Machine-learning estimates, not calculations

Crystal & Method & Remark & Interface separation energy [J/m²] \\
\hline
Mg(0001)/BaPd(010) & ML-predicted r2SCAN+rVV10 & - & 0.8 \\
P4/mbm V3B2(100) on Fm-3m ScSb(100) & ML-predicted r2SCAN+rVV10 & - & 2.9 \\
In(101)/PbI$_{2}$(0001) & ML-predicted r2SCAN+rVV10 & this method failed a lab check: work of separation & 0.2 \\
Li(110)/ScF$_{3}$(110) & ML-predicted r2SCAN+rVV10 & this method failed a lab check: work of separation & 1 \\
NbSi$_{2}$(0001)/Zr$_{3}$O(0001) & ML-predicted r2SCAN+rVV10 & - & 4.3 \\
TiGa$_{3}$(101)/Cu$_{2}$MgSiS$_{4}$(010) & ML-predicted r2SCAN+rVV10 & this method failed a lab check: work of separation & 1 \\
Zr$_{5}$Si$_{3}$(10$\bar{1}$0)/CaF$_{2}$(110) & ML-predicted r2SCAN+rVV10 & this method failed a lab check: work of separation & 1.2 \\
ThN(100)/LaGa$_{2}$(0001) & ML-predicted r2SCAN+rVV10 & - & 2.1 \\
Zr$_{3}$AlN(010)/GaP(110) & ML-predicted r2SCAN+rVV10 & this method failed a lab check: work of separation & 3.1 \\
Fd-3m LiZn(100) on Pm-3m BaNbO3(100) & ML-predicted r2SCAN+rVV10 & - & 1.7 \\
Co$_{2}$B(110)/SiO$_{2}$(001) (I$\bar{4}$2d) & ML-predicted r2SCAN+rVV10 & this method failed a lab check: work of separation & 2 \\
Ni(100)/Pt$_{2}$Si(101) & ML-predicted r2SCAN+rVV10 & - & 3.3 \\